Estimates, from a fitted model

For each compound: ML-estimated coefficient of thermal conductivity [W/mK]; ML-estimated volume per atom [Å³]; ML-estimated shear modulus [gigapascals]; ML-estimated bulk modulus K [GPa]
W4I2O15 is 2.06, 14.5, 33, 61
Ba3Ho2Sn3O12 is 3.20, 14.5, 80, 148
LaLiO6Si2 is 2.77, 12.2, 49, 98
Mg5Si3 is 6.1, 21, 47, 56
Ca6Ga4O14Si is 2.40, 13.5, 41, 102
Sn0.1Ge0.9Br4 is 0.69, 35, 4.7, 8.4
In6K4Se14Zn3 is 0.97, 29, 12, 23.4
Sn3Te12Y4 is 0.79, 32, 17, 31.6